Estimated by a model fitted to DFT

Fm-3m Ir2P(110) on F-43m AlP(100); surrogate r2SCAN+rVV10 (remark: this method failed a lab check: work of separation); work of separation per unit area: 3.04 J/m^2
P4/mmm FePt(001) on Fm-3m TaC(100); surrogate r2SCAN+rVV10; work of separation per unit area: 3.48 J/m^2
film of tetragonal Y2BiO2 (001) on cubic PtSn2 (110); surrogate r2SCAN+rVV10; work of separation per unit area: 2.26 J/m^2
Pnma Ni2Si(100) on Pnnm FeAs2(010); surrogate r2SCAN+rVV10 (remark: this method failed a lab check: work of separation); work of separation per unit area: 2.42 J/m^2
Ir (111) bonded to N-terminated tungsten carbide-type TaN (0001); surrogate r2SCAN+rVV10 (remark: this method has passed no lab check, and failed one on pairs that react); interface separation energy: 2.52 J/m^2
Li (110) bonded to Li2SiO3 (100); surrogate r2SCAN+rVV10 (remark: this method failed a lab check: a work of adhesion's change between two substrates); interface separation energy: 0.69 J/m^2
film of tetragonal Ta2Si (101) on SnSe (100) [Pnma]; surrogate r2SCAN+rVV10 (remark: this method failed a lab check: work of separation); work of separation per unit area: 1.8 J/m^2
film of tetragonal PtS (101) on orthorhombic Sr3Sn2O7 (100); surrogate r2SCAN+rVV10; work of separation per unit area: 0.71 J/m^2
film of cubic Co2MnSi (110) on fcc Al (111); surrogate r2SCAN+rVV10; work of separation per unit area: 3.4 J/m^2
Fm-3m InTe(100) on Fm-3m LiF(100); surrogate r2SCAN+rVV10 (remark: this method failed a lab check: work of separation); work of separation per unit area: 0.21 J/m^2
film of tetragonal TaO2 (110) on tetragonal CoPt (001); surrogate r2SCAN+rVV10; work of separation per unit area: 2.47 J/m^2
P63/m Nb3Te4(10-10) on P-421m AgYTe2(001); surrogate r2SCAN+rVV10 (remark: this method failed a lab check: work of separation); work of separation per unit area: 0.68 J/m^2
film of cubic YB12 (100) on orthorhombic Ag2O3 (010); surrogate r2SCAN+rVV10 (remark: this method failed a lab check: work of separation); work of separation per unit area: 7.32 J/m^2
Cmcm CaAg(010) on P6/mmm TiB2(0001); surrogate r2SCAN+rVV10; work of separation per unit area: 2.59 J/m^2
Pm-3m MgPd(110) on C2/c NdB3O6(10-1); surrogate r2SCAN+rVV10 (remark: this method failed a lab check: work of separation); work of separation per unit area: 0.78 J/m^2
film of tetragonal La2O2Te (103) on cubic InP (110); surrogate r2SCAN+rVV10; work of separation per unit area: 0.64 J/m^2